Machine-learning estimates, not calculations

[surrogate r2SCAN+rVV10] R-3m Bi2GeTe4(0001) on P63/mmc MoSe2(0001): interface separation energy = 0.25 J m-2
[surrogate r2SCAN+rVV10] I4/mmm ZrH2(112) on I4/mmm VNi3(112): interface separation energy = 3.35 J m-2
[surrogate r2SCAN+rVV10] Al(100)/Cu₂HgGeS₄(103) junction (remark: this method failed a lab check: work of separation): interface separation energy = 1.15 J m-2
[surrogate r2SCAN+rVV10] Pm-3m TiRe(100) on Fm-3m AgCl(100) (remark: this method failed a lab check: work of separation): interface separation energy = 2.29 J m-2